Surrogate-model predictions

monoclinic hafnium dioxide, Be_Hf-Y_Hf associate; estimated HSE06 hybrid DFT (remark: shallow levels aren't counted); (2+/1+) thermodynamic transition level above the valence band edge 0.18 eV